Neural-network predictions for real and hypothetical materials

When Sr4Zr2Si4TeN10 (P3) is calculated with ML-r2SCAN, the bulk modulus is 112 GPa.
We ran ML-HSE06 + spin-orbit coupling on the Si1−xGex (x = 0.59375)–Al0.5625Ga0.4375As0.9375Sb0.0625 heterointerface, coherently strained to (001)-oriented Zn0.25Mg0.75S (remark: this method failed a lab check) and found that its electron barrier from the first layer into the second is 0.15 eV.
When monoclinic AlGa2S6Sc (No. 15) is calculated with ML-r2SCAN+U (remark: without LO-TO splitting), the top optical phonon is 429 cm⁻¹.
When amorphous La48Zr31Nb21 oxide is calculated with ML-r2SCAN+rVV10 (remark: a learned potential made the glass), the density is 5.74 g/cm³.
We ran ML-r2SCAN+rVV10 with HSE06 band edges on the cubic MgO (100)/tetragonal CuInS2 (101) heterojunction and found that its valence offset (film less substrate) is -1.18 eV.
We ran ML-r2SCAN+U on trigonal Al2CoNd3O9 (No. 164) and found that its mean electron mass is 1.13 electron masses.
When the (101) surface of ZnBe13S15 (Pnma) is calculated with ML-r2SCAN, the ionization potential is 5.85 eV.
When a (131) slab of orthorhombic CsHfLiTe3 (No. 63) is calculated with ML-r2SCAN+rVV10, the ionization potential is 4.58 eV.
We ran ML-r2SCAN on a (013) slab of orthorhombic RuY4Zn3 (No. 47) and found that its work function is 3.36 eV.
We ran ML-HSE06 on I4NF7 (P21) and found that its predicted band gap is 2.23 eV.
When copper dissolved at low concentration in cubic platinum (Pt) (No. 225) is calculated with ML-r2SCAN, the heat of solution from its element is -0.45 eV.
When the cubic CaF2 (110)/hexagonal SrCuAs (10-10) heterojunction is calculated with ML-r2SCAN+rVV10 with HSE06 band edges, the valence offset (film less substrate) is -6.72 eV.